# Learned estimates of DFT results for known or invented materials

Compound & Space group & Functional & Static k value \\
\hline
Ca2Hf5O12 & P-1 & ML-r2SCAN meta-GGA & 18 \\
hexagonal Al7 Ba3 Ga1 N17 Sc7 & P6₃mc, #186 & ML-r2SCAN meta-GGA & 20 \\
tetragonal Be3 Te4 Zn1 & P4̄m2, #115 & ML-r2SCAN+rVV10 & 9 \\
monoclinic Cl3 Rb1 Se1 & C2/c, #15 & ML-r2SCAN+U+rVV10 and HSE06 & 6.3 \\
Li2Tl3ZnCl7 & P-1 & ML-r2SCAN and r2SCAN+rVV10 & 17 \\
orthorhombic La1 Sb1 Te1 & Pnma, #62 & ML-r2SCAN+rVV10 & 24 \\
hexagonal Cs1 Dy1 O2 & P6₃/mmc, #194 & ML-r2SCAN meta-GGA & 16 \\
rhombohedral Cu1 O3 Re1 & R3̄, #148 & ML-r2SCAN meta-GGA & 21 \\
monoclinic H₂₈C₁₂S₂N₁₂O₁₁ & C2, #5 & ML-r2SCAN meta-GGA & 4.5 \\
cubic Ca4 N12 P6 S1 & I4̄3m, #217 & ML-r2SCAN meta-GGA & 11 \\
orthorhombic Ag1 O6 Ta1 W1 & Pbcm, #57 & ML-r2SCAN meta-GGA & 63 \\
monoclinic Al2 O7 Sb2 Sr1 & P2₁/m, #11 & ML-r2SCAN meta-GGA & 8 \\
monoclinic potassium hexabromotellurate & P2, #3 & ML-r2SCAN and r2SCAN+rVV10 & 7 \\
tetragonal As5 Co5 Zr4 & I4̄, #82 & ML-r2SCAN meta-GGA & 27 \\
orthorhombic As1 H1 S2 & Pna2₁, #33 & ML-r2SCAN meta-GGA & 7 \\
SrZrGeO5 & P-1 & ML-r2SCAN meta-GGA & 16 \\